Machine-learning estimates, not calculations

Q: What does estimated r2SCAN+rVV10 give for niobium(110) bonded to Mo-ended CuAl2-type dimolybdenum boride (001) (remark: this method has passed no lab check, and failed one on pairs that react)?
A: The ideal work of separation (W_sep) is 5.2 J/m2.